# ML estimates for known or invented materials

We ran ML-r²SCAN with HSE06 band edges on a Pd interstitial defect in zircon-type O$_{4}$VY (at the chemical potential limit most favorable to the defect) (remark: further charges may be stable) and found that its formation energy with the Fermi level at midgap is 2.16 eV. We ran an ML model of the study of a defect (r²SCAN+rVV10, against HSE06's band edges) on Mg on Cu's site in Cu3TaTeSe2S in Cm (remark: further charges may be stable) and found that its ΔH$_{f}$ of the defect at E$_{F}$ = E$_{VBM}$ + E$_{g}$/2 in its most favorable growth limit is 1.85 eV.